Estimated by a model fitted to DFT

HfO2 [Pca21], Mg on Hf's site next to interstitial O; estimated hybrid DFT (HSE06); binding energy ((Mg_Hf-Oᵢ)¹⁺ from Mg_Hf⁰ + Oᵢ¹⁺, energy released on pairing) 1.76 eV